Estimates, from a fitted model

Here, CsNaMoH₄S₆ has an ML-estimated energy gap of 2.57 electronvolts.
Meanwhile, the ML-estimated band gap of Tl9Sb13Se24 is 0.53 eV.
In Rb₂Sr₃ZnSi₃S₁₁ the ML-estimated band-gap energy is 4.23 electron volts at room temperature.
Hi all, just a reminder that the ML-estimated band gap of Ti₆Zn₄Sb₆Se₃O₂₂ is 2.16 eV.
Hint: NbYS₄ has an ML-estimated band gap of 1.8 electron volts.
ML-estimated band gap (Ru₀.₈Mo₀.₂S₁.₉₆): 0.78 eV
The ML-estimated fundamental band gap of YbCd₃P₃ is on the order of 0.91 eV.
entry: AgGa₀.₄₇In₀.₅₃O₂ | ML-estimated fundamental gap | 2.16 eV
Does anyone have the ML-estimated band gap energy of MgW₀.₀₅Mo₀.₉₅O₄ handy?
It's 3.62 eV.
Ba3Li2C3O9F2 has an ML-estimated band-gap energy of approximately 6.27 eV.
Nominal ML-estimated bandgap of CsI₂.₈₅Cl₀.₁₅: 1.52 eV
Exercise 4. Use the fact that the ML-estimated bandgap of Ag2Ga2GeS6 is 2.8 eV.
The accepted ML-estimated band-gap energy of AgBSe₂ is 3.1 eV.
Nominal ML-estimated forbidden gap of ScAgSe2: 0.96 electronvolts
Table 1. Selected properties of Yb₄Ge₃O₁₂. ML-estimated energy gap: 4.11 electron volts
La₀.₉₉₈Ho₀.₀₀₂VO₄ (RT): ML-estimated band gap = 3.40 eV